# Estimates from a network trained on simulations for real and hypothetical materials (not first-principles results)

ML-r2SCAN predicts that a (001)-oriented surface of orthorhombic Mg2GaPN4 (Pmn2_1) has an ionization potential of 4.4 eV. ML-r2SCAN predicts that monoclinic CaIn6Sn2Ge4Pt2 (C2/m) has a formation enthalpy of -0.3 eV atom⁻¹. ML-r2SCAN+rVV10 gives Pb(001) on SnO2(110) (rutile structure) (remark: this method failed a lab check) a separation work of 1.1 J/m^2. ML-r2SCAN+rVV10 predicts that In29.3B12O52.3N6.5 glass (remark: a learned potential made the glass) has a Young's modulus of elasticity of 97 GPa. ML-r2SCAN gives NaGaSiO4 (Pna21) a r2SCAN electronic dielectric constant of 2.5. ML-r2SCAN+rVV10 gives Mg-Y-Al-O glass (cation ratio Mg:Y:Al = 61:30:9) (remark: a learned potential made the glass) a Young's modulus of elasticity of 119 GPa. ML-r2SCAN+rVV10 gives a (120)-oriented surface of β-NaFeO2-type LiInS2 a γ_surf of 0.7 J/m^2. ML-r2SCAN predicts that trigonal Rb2Sc2Mn2O7 (P-31m) has a bulk modulus of 100 GPa. ML-r2SCAN predicts that Zn-Si-O glass (cation ratio Zn:Si = 54:46) (remark: a learned potential made the glass) has a static relative permittivity of 8. ML-r2SCAN gives a (0001)-oriented surface of hexagonal BaSrNi4Ge2 (P-6m2) a WF of 2.0 eV. ML-HSE06 gives tetragonal Na4CrRhO6 (P-4m2) an estimated band gap of 1.6 eV. ML-r2SCAN gives Mg/Zn site exchange in trigonal MgZnCuF6 (P-31c) (charge: 0) a close anti-site pair energy of -0.1 eV. ML-r2SCAN+U+rVV10 predicts that monoclinic Sr3Cu8O11 (P2/m) has a formation enthalpy of -1.4 eV atom⁻¹. ML-r2SCAN+rVV10 predicts that monoclinic Fr3TlSnI5Br3 (C2/m) has a formation enthalpy of -1.2 eV atom⁻¹. ML-B3LYP predicts that B2CuO4 (P4122) has an optical dielectric constant of 3.4. ML-HSEsol predicts that rhombohedral Co2Ge3Se3 (R-3) has a static relative permittivity of 22. ML-r2SCAN gives tetragonal Pr4Ag7SnTe4 (I4/mmm) a plasma energy ħω_p (r2SCAN) of 3.1 eV. ML-r2SCAN+rVV10 predicts that monoclinic ZnAlSnP3 (P2_1) has a G-modulus of 45 GPa. an ML model of a dielectric-dependent hybrid+SOC predicts that β-Al1.5In0.25Ga0.25O3/β-Al0.25In0.25Ga1.5O3 on β-AlGaO3(010) (remark: this method failed a lab check) has an Ec(β-Al0.25In0.25Ga1.5O3) - Ec(β-Al1.5In0.25Ga0.25O3) of -1.0 eV. ML-r2SCAN gives rhombohedral ordered Ca0.25Ba0.75Ir2 (R3m) an intrinsic resistivity at 300 K of 135 μΩ-cm. ML-GW (G0W0@r2SCAN) predicts that trigonal ScBe2CN (P3m1) has an estimated band gap of 1.4 eV. ML-r2SCAN gives Y6Zr9As8P6Se (Cm) a Drude plasma frequency of 3.6 eV. ML-r2SCAN predicts that Nb-Ca-B-W glass (21 at.% Ca, 20 at.% B and 5 at.% W, balance Nb) (remark: a learned potential made the glass) has a density ρ of 5.7 g cm⁻³. ML-r2SCAN+rVV10 gives orthorhombic Cs5SiP3 (Pnma) (remark: without LO-TO splitting) a highest Γ-point phonon frequency of 524 1/cm. ML-r2SCAN with HSE06's shift predicts that amorphous Nb36Te47Se17 (remark: a learned potential made the glass; this method failed a lab check) has an estimated E_Tauc of 1.4 eV. ML-r2SCAN+rVV10 predicts that Si22.8Ca9.4W7.1O29.1N31.5 glass (remark: a learned potential made the glass) has a density ρ of 4.0 g cm⁻³. ML-r2SCAN+U gives a (010)-oriented surface of triclinic Ca2NiV2O9 (P-1) an ionization potential of 7.1 eV. ML-r2SCAN predicts that dilute-limit Ru incorporation in cubic Zr (Im-3m) has an E_sol relative to the pure solute element of -0.2 eV. ML-r2SCAN+rVV10 gives the cubic HfO2 (111)/cubic Ba2MgWO6 (100) interface (remark: this method failed a lab check) an ideal work of separation (W_sep) of 1.4 J/m^2. ML-HSE06 gives orthorhombic Ni2CrS4 (Imma) an estimated band gap of 0.0 eV. ML-HSE06+SOC gives a GaAs0.375Sb0.625/Si0.3125Ge0.6875 heterostructure on GaAs(001) (remark: this method failed a lab check) an Ec(Si0.3125Ge0.6875) - Ec(GaAs0.375Sb0.625) of -0.2 eV. ML-r2SCAN+rVV10 with HSE06 band edges gives CuAu(101) on MgGa2O4(001) (spinel structure) a barrier height ΦBn of 1.9 eV.